compound  symmetry  functional  ω$_{p}$,min [eV]
Sr2PtCuZn6  R-3  ML-r²SCAN  3.24